Learned estimates of DFT results for known or invented materials (not simulated directly).

Na(110) on top of BaO(001)
functional: ML-r2SCAN+rVV10
remark: this method failed a lab check
interface separation energy: 0.34 J m-2

P4/nmm LaOBr(001) on Fm-3m PbSe(100)
functional: ML-r2SCAN+rVV10 with HSE06 band edges
valence band offset ΔEv (positive if lower in the substrate): -3.32 eV

BaMn₂O₈Y₂ (I4₁/acd), 300 K
functional: ML-r2SCAN+U
isotopically pure lattice thermal conductivity: 3.18 W/mK

interface of InGaP (In content 75%) with AlGaAs (Al content 81.25%), coherently strained to (001)-oriented InP
functional: ML-HSE06 with spin–orbit coupling
remark: this method failed a lab check
conduction band offset ΔEc (positive if lower in the first layer): 0.33 eV